Estimates, from a fitted model

For each compound: ML-estimated fundamental band gap [eV]; ML-estimated modulus of compression [GPa]; ML-estimated melting temperature [K]; ML-estimated average atomic volume [Å³]
HfS$_{1.61}$Te$_{0.39}$: 1.1, 37.6, 1746, 24.2
Rb$_{0.08}$Cs$_{1.92}$NaYbBr$_6$: 3.2, 17.1, 995, 35.8
NaTlCdGe$_2$S$_6$: 2.6, 27.2, 906, 24.5
Ba2Y6FeGe2S16: 1.8, 60, 1555, 22.5
SmAgS$_2$: 2.2, 65, 1502, 22.3
MgTl2SnS4: 2.0, 27.2, 1010, 25.1
Ba$_4$InKSe$_6$: 2.6, 35.7, 1498, 32.3
SiC0.98N0.02: 2.7, 214, 2705, 10.38